Task: estimate the ML-r²SCAN+rVV10 result for the Mg(0001)/1L HfS2 junction.
Answer: unrelaxed interfacial cleavage energy 0.72 J/m2

Q: What does ML-r²SCAN+rVV10 give for the Ru(10-11)/1L PtTe2 junction?
A: The unrelaxed interfacial cleavage energy is 2.10 J/m2.

Task: estimate the ML-r²SCAN+rVV10 result for the Mg(10-10)/1L α-In2Se3 (tetrahedral In down) junction.
Answer: unrelaxed interfacial cleavage energy 1.10 J/m2

Q: What does ML-r²SCAN+rVV10 give for monolayer ZrNCl on VN(100)?
A: The unrelaxed interfacial cleavage energy is 0.54 J/m2.

Q: What does ML-r²SCAN+rVV10 give for the TiTe2/1L HfS2 junction?
A: The unrelaxed interfacial cleavage energy is 0.25 J/m2.

Task: estimate the ML-r²SCAN+rVV10 result for the NbC(100)/1L GaTe junction.
Answer: unrelaxed interfacial cleavage energy 0.52 J/m2

Q: What does ML-r²SCAN+rVV10 give for monolayer MoS2 on ZrC(100)?
A: The unrelaxed interfacial cleavage energy is 0.58 J/m2.

Q: What does ML-r²SCAN+rVV10 give for the Fe(110)/1L InSe junction?
A: The unrelaxed interfacial cleavage energy is 2.31 J/m2.

Task: estimate the ML-r²SCAN+rVV10 result for the Sn(101)/1L GaTe junction.
Answer: unrelaxed interfacial cleavage energy 0.30 J/m2

Q: What does ML-r²SCAN+rVV10 give for the RhTe2/1L ZrSe2 junction?
A: The unrelaxed interfacial cleavage energy is 0.30 J/m2.

Task: estimate the ML-r²SCAN+rVV10 result for the Cd(0001)/1L h-BN junction.
Answer: unrelaxed interfacial cleavage energy 0.32 J/m2

Task: estimate the ML-r²SCAN+rVV10 result for monolayer PtS2 on AuAl2(111).
Answer: unrelaxed interfacial cleavage energy 1.14 J/m2

Task: estimate the ML-r²SCAN+rVV10 result for the V(110)/1L GeSe junction.
Answer: unrelaxed interfacial cleavage energy 4.86 J/m2

Q: What does ML-r²SCAN+rVV10 give for the NiTe2/1L BiOI junction?
A: The unrelaxed interfacial cleavage energy is 0.24 J/m2.

Q: What does ML-r²SCAN+rVV10 give for the NbS2/1L Bi2Se3 junction?
A: The unrelaxed interfacial cleavage energy is 0.27 J/m2.

Task: estimate the ML-r²SCAN+rVV10 result for the VSe2/1L ZrNCl junction.
Answer: unrelaxed interfacial cleavage energy 0.24 J/m2